Predictions of a model fitted to DFT for known or invented materials (not first-principles results):

We ran ML-r2SCAN on Na1 Ni1 Rh1 Sn2 in P4/nmm and found that its elastic anisotropy index Aᵁ is 0.31.

We ran ML-HSEsol on Bi2 O7 V2 in Cm and found that its maximum on-site magnetic moment is 0.75 Bohr magnetons.

When Tl(0001) bonded to C49-type TiSi2(010) is calculated with ML-r2SCAN+rVV10, the equilibrium interface separation d_eq is 2.27 angstrom.

We ran ML-r2SCAN+rVV10 on Bi1 Cd2 In1 in P4/mmm and found that its interband imaginary permittivity ε″ at 0.75 eV is 61.